Sr$_2$Pd$_4$GeSb$_3$ [P$\bar{4}$m2]
functional: ML-r2SCAN
C$_{66}$: 21.8 GPa

Ni$_2$(BO$_3$)F (110) [Pnma]
functional: ML-r2SCAN
predicted energy gap at the surface: 2.80 eV

LaAuSb [P6$_3$/mmc]
functional: ML-r2SCAN+rVV10
cell volume per atom: 26.8 A^3/atom

MoPd$_9$Zn$_2$ [P4/mmm]
functional: ML-r2SCAN
interband contribution to ε$_2$ at 0.5 eV: 81